# Machine-learning estimates for possibly hypothetical materials

Compound; Space group; Functional; Shear-wave speed c_s [km s⁻¹]
Sr3Hf5Al10Pd4; P21, monoclinic; ML-r²SCAN; 2.75